Surrogate-model predictions

Formula; Theory; Work of separation (WoS) [J/m2]
Pm-3m TbMg(100) on P42/n Hf3Ge(100); ML-estimated r²SCAN+rVV10; 2.96
orthorhombic ZrSi(111)/orthorhombic Pd7Se4(010) interface; ML-estimated r²SCAN+rVV10; 2.67